Estimates, from a fitted model

Columns: ML-estimated static permittivity; ML-estimated formation energy [eV atom⁻¹]; ML-estimated bulk modulus [GPa]
calcium cobalt lead oxide Ca₂CoPb₂O₇, 16.1, -1.87, 129
BiNbCu₀.₀₀₇V₀.₀₀₅₅Fe₀.₀₀₀₅O₄.₀₂₂, 50, -2.21, 94
I₀.₆₇S₁.₆O₀.₄, 6.9, -0.20, 11.6
Li₃P₅H₂₄O₂₆, 5.3, -1.62, 29.1
La(BS₂)₃, 11.6, -1.04, 51
GaNO₄ (Pcca, orthorhombic), 5.6, -0.95, 28.7
cesium indium tungsten oxide CsInW₂O₈, 6.7, -2.19, 30.4
BaSiHgO₄, 11.5, -2.49, 83